Approximate values from a learned model for real and hypothetical materials (not first-principles results):

| formula | symmetry | system | method | remark | result |
|---|---|---|---|---|---|
| amorphous (Al2O3)0.29(TiO2)0.465(MgO)0.245 | - | - | ML-r2SCAN | a learned potential made the glass | static dielectric constant 14.6 |
| RuRh3Y2Ge4 | No. 115 | - | ML-r2SCAN | - | plasma frequency 4.13 eV |
| CuAu(101)/BP(110) interface | - | - | ML-r2SCAN+rVV10 with HSE06 band edges | - | electron barrier 1.33 eV |
| amorphous WO1.826N0.783 | - | - | ML-r2SCAN+rVV10 | a learned potential made the glass | formation energy -1.77 eV/atom |
| Sr2Ge2P5Na | P312 | temperature: 300 | ML-r2SCAN | - | mean lattice thermal conductivity with one isotope of each element at 300 K by the Boltzmann equation in r2SCAN 1.94 W/(m K) |
| amorphous Zr55Ca28Si13W4 | - | - | ML-r2SCAN | a learned potential made the glass | density 4.55 g/cm³ |
| Mg2SrS3 | No. 71 | - | ML-r2SCAN | without LO-TO splitting | highest zone-center phonon frequency 356 cm⁻¹ |
| monolayer GaS on Tl(10-10) | - | - | ML-r2SCAN+rVV10 with HSE06 band edges | this method failed a lab check | electron barrier 0.36 eV |